Machine-learning estimates, not calculations

* I4/mcm Fe2B(101) on Pm-3n V3Sb(100): ML-r2SCAN+rVV10 work of separation 4.01 J/m²
* Cu3Au(111) on Ti-ended CaTiO3(010) (orthorhombic perovskite structure): ML-r2SCAN+rVV10 (remark: this method failed a lab check: a work of adhesion's change between two substrates) work of separation 0.99 J/m²